These calculated values have been blurred a little, so none is exact.

Turning to a Ga–Cl defect pair (Ga_Zr–Cl_O) in m-zirconia (remark: the host may rearrange around Cl_O–Ga_Zr(+4); the host may rearrange around Cl_O(+3); the host may rearrange around Ga_Zr(+1)), the approximate DFT-HSE06 binding energy for Cl_O^{+3} + Ga_Zr^{+1} -> (Cl_O–Ga_Zr)^{+4} (positive if bound) amounts to about 2.4 eV.
We consider substitutional As on Ge or Si sites at the Si0.75Ge0.25/Si(001) interface (1.69×10¹⁴ per cm²) (remark: the alloy is an ordered stand-in), for which the approximate DFT-r2SCAN energy at the Ge site in the second atomic layer of Si0.75Ge0.25 relative to the main interface site is about 0.0 eV.
The approximate DFT-r2SCAN value of the diffusivity activation energy EA for migration of the Ga_Co–V_Co pair in cobalt (P63/mmc, hcp) is 2.85 eV.
In approximate DFT-HSE06, the highest transition-state energy among solute hops associated with migration of the Al_Sn–V_Sn pair in tin dioxide (P42/mnm, rutile, charge state -5) (remark: The guest and the vacancy have formal charges of one sign, so they may repel, and be kept together only by the definition) is about 1.52 eV.
[approximate DFT-r2SCAN] The Gibbs energy of GB segregation for C in hcp Co at 500 K is about -0.2 eV.
The table lists the approximate DFT-HSE06 metastable (0/+1) charge transition level below the CBM for a Be–P defect pair (Be_i–P_N) in wurtzite gallium nitride (P63mc) (remark: the host may rearrange around P_N–Be_i(0)) as 0.6 eV.
For HfN(100)/monolayer HfSe2, approximate r2SCAN+rVV10 gives the unrelaxed work of separation W_sep as 1.6 J/m².
Within the approximate HSE06 + spin-orbit coupling approximation, the conduction-band edge of CdS0.75Se0.25 above that of Zn0.1875Mg0.8125Se for the junction between Mg0.8125Zn0.1875Se and CdSe0.25S0.75, pseudomorphic on InP(001) takes the value about -1.22 eV.
We consider the β-Ta2N(10-10)/trigonal BaSb2O6(10-11) contact (remark: this method failed a lab check: a barrier's change between two metals on one substrate), for which the approximate r2SCAN+rVV10 with HSE06 band edges Schottky barrier Φn is about 0.42 eV.
Checked the approximate r2SCAN (VASP, on a learned potential's structure, mesh ang: 48) segregation energy normalized by the number of defects for a Σ17(530) grain boundary in Cu with O in hole 1 and got about -1.57 eV.
